These calculated values have been blurred a little, so none is exact.

Going by approximate DFT (r2SCAN), the dopant energy difference (Si₀.₅Ge₀.₅ interior minus Si interior) for substitutional Sb on Ge or Si sites at the Si₀.₅Ge₀.₅/Si(111) interface (1.95×10¹⁴ per cm²) (remark: the alloy is an ordered stand-in) should be about 0.14 eV.
For O in place of As or P at the interface of In0.5Al0.5As on InP(001) (1.43×10¹⁴ per cm²), the impurity energy difference (In₀.₅Al₀.₅As bulk minus InP bulk) at the approximate DFT (r2SCAN) level of theory is about -0.8 eV.
Entry for an interfacial Si impurity occupying the Al, Ga or In site in the In₀.₅Al₀.₅As-on-In₀.₅Ga₀.₅As(001) heterostructure (1.44×10¹⁴ per cm²): approximate DFT (r2SCAN) impurity energy difference (In₀.₅Al₀.₅As bulk minus In₀.₅Ga₀.₅As bulk) = 0.27 eV.
Property: impurity energy difference (In₀.₅Ga₀.₅As bulk minus InP bulk); system: Sb in place of As or P at the interface of In0.5Ga0.5As on InP(001) (1.43×10¹⁴ per cm²); approximate hybrid DFT (HSE06) value: about -0.2 eV.
The dopant energy difference (Si₀.₅Ge₀.₅ interior minus Si interior) obtained with approximate hybrid DFT (HSE06) for C in place of Ge or Si at the interface of Si0.5Ge0.5 on Si(001) (1.69×10¹⁴ per cm²) (remark: the alloy is an ordered stand-in) is about 0.14 eV.
Checked the approximate DFT (r2SCAN) impurity energy difference (Al₀.₂₅Ga₀.₇₅As bulk minus GaAs bulk) for cadmium substituted for aluminum or gallium at the interface between Al₀.₂₅Ga₀.₇₅As and the GaAs(001) substrate (1.56×10¹⁴ per cm²) and got about 0.06 eV.
The table lists the approximate DFT (r2SCAN) impurity energy difference (In₀.₅Al₀.₅As bulk minus InP bulk) for Cu as an interstitial at the interface of In0.5Al0.5As on InP(001) (1.43×10¹⁴ per cm²) as 0.01 eV.
The impurity energy difference (Al₀.₅Ga₀.₅As bulk minus GaAs bulk) for the Al₀.₅Ga₀.₅As/GaAs(001) heterostructure with an interfacial As atom replaced by Bi (1.56×10¹⁴ per cm²), according to approximate hybrid DFT (HSE06), is about 0.09 eV.
Estimated partitioning energy (bulk Ge minus bulk Si₀.₂₅Ge₀.₇₅) for N_Ge or N_Si at the Ge/Si₀.₂₅Ge₀.₇₅(001) heterointerface (1.59×10¹⁴ per cm²) (remark: another sort of site lies lower; the alloy is an ordered stand-in) (approximate DFT (r2SCAN)): about 0.13 eV.
With the approximate hybrid DFT (HSE06) functional, the impurity energy difference (In₀.₅Al₀.₅As bulk minus In₀.₅Ga₀.₅As bulk) for Zn in place of Al, Ga or In at the interface of In0.5Al0.5As on In0.5Ga0.5As(001) (1.44×10¹⁴ per cm²) works out to 0.15 eV.
